| compound | space group | theory | remark | result |
|---|---|---|---|---|
| As4 Ba4 Se11 | Pnnm, #58 | ML-r2SCAN+rVV10 | - | ΔEf -1.13 eV atom⁻¹ |
| Sr3Gd2Co4FeO15 | P1 | ML-HSE | - | estimated electronic band gap 0.14 eV |
| a-SiYPOx (Si:Y:P = 65:19:16) | - | ML-r2SCAN+rVV10 | a learned potential made the glass | E 66 GPa |
| a-Ga0.9Nb0.1O1.6 deposited on InP | - | ML-r2SCAN with hybrid band edges | a learned potential made the glass; this method failed a lab check | electron barrier from InP into Ga0.9Nb0.1O1.6 0.87 eV |